Estimated by a model fitted to DFT

At the ML-r2SCAN level, Ti(i) with charge +1 in rock-salt MgO shows a rate-limiting migration barrier of 1.01 eV.